Values estimated by a neural network for known or invented materials (not calculations)

crystal	space group	functional	RPBE adsorption energy of H [eV]
Zr11TiSn2S2N5(11-20)	R3m	ML-RPBE	-0.90